Output of a DFT surrogate for real and hypothetical materials (not first-principles results).

| Formula | Space group | Theory | Result |
|---|---|---|---|
| Pd8Rh2Sn | C2/m | ML-r2SCAN | reflectance (650 nm) 71.1 % |
| ScGeSi | R-3m | ML-r2SCAN | interband ε2 (0.5 eV) 45.2 |
| Ag2Ba2Se3 | C2/m | ML-r²SCAN+rVV10 | predicted gap slope with log volume -1.34 eV |
| Br5CsTl4 | Immm | ML-r²SCAN+rVV10 | distance to the next valence band 0.164 eV |
| NaLi3Ce2S6 | C2/m | ML-HSE06 | predicted least direct gap with spin-orbit coupling 2.22 eV |
| Ba6LaY(BO3)6 | I-4 | ML-r2SCAN | vibrational free energy (600 K) -41 meV/atom |
| La2CePd9O6 | Pmmm | ML-r²SCAN+rVV10 | largest atomic moment 0.66 μB |
| Ce2InMg6PdZn6 | P4mm | ML-r2SCAN | lowest plasmon 11.8 eV |